formula & symmetry & functional & remark & minimum lattice thermal conductivity [W/mK] \\
\hline
La$_3$Al$_{11}$ & Immm & ML-DFT (r2SCAN) & probably metallic, and in good metals electrons carry most of the heat & 0.95 \\